At the ML-r²SCAN+rVV10 level, a cubic CuS₂ (110)/orthorhombic BaTiO₃ (010) junction (remark: this method failed a lab check) shows a work of separation per unit area of 0.80 J/m2.
According to ML-r²SCAN+rVV10, a tetragonal TaRu (110)/orthorhombic CaH₂ (011) junction (remark: this method failed a lab check) has a work of separation per unit area of 2.09 J/m2.
According to ML-r²SCAN+rVV10, an orthorhombic NdRhO₃ (011)/cubic CuS₂ (100) junction (remark: this method failed a lab check) has a work of separation per unit area of 1.41 J/m2.
According to ML-r²SCAN+rVV10, a tetragonal MgF₂ (110)/cubic GaP (110) junction (remark: this method failed a lab check) has a work of separation per unit area of 0.43 J/m2.